# Values estimated by a neural network for real and hypothetical materials (not calculations)

When Sn on Al's site in CdInAlTe4 (I-4) (in the growth that favours it most) is calculated with ML-r2SCAN with HSE06 band edges (remark: further charges may be stable), the formation energy with Fermi level in mid gap is 0.57 eV.
When H10C11N3 (#2) is calculated with ML-DFT-HSE06, the electronic permittivity is 3.06.
We ran ML-DFT-r2SCAN on the TlSr2NbO6(1 0 -1) surface (#14) and found that its ionization potential is 5.96 eV.
When NiOs2O6 (R3) is calculated with ML-r2SCAN+U, the shear modulus is 101 GPa.
When the (11-20) surface of Ba3CrGaIr2O12 (R3m) is calculated with ML-DFT-r2SCAN, the surface energy is 1.02 J/m².
We ran ML-DFT-PBEsol on the (11-20) surface of Ca19Pr6Pt3Au14 (P63) and found that its surface energy is 0.77 J/m².
We ran ML-r2SCAN and r2SCAN+rVV10 on Cu2Hg3BeAl2Te8 (#81) and found that its electronic permittivity is 10.2.
When Fe12Sn3Al (#187) is calculated with ML-DFT-r2SCAN, the plasma frequency is 4.55 eV.
We ran an ML model of the study of adsorption in HSE06 (starting from r2SCAN's structures) on the LaYO3(0 0 1) surface (#62) and found that its adsorption energy of F by HSE06 is 0.18 eV.
We ran ML-DFT-r2SCAN on amorphous Ta2O5-doped SiO2 (10.5 mol% Ta2O5) (remark: a learned potential made the glass) and found that its static dielectric constant is 5.28.
We ran ML-r2SCAN+rVV10 on CsPbBr2Cl (Cmcm) and found that its mean electron mass is 0.57 electron masses.
When the (001) surface of La5BiS4 (C2/m) is calculated with ML-DFT-r2SCAN, the work function is 3.02 eV.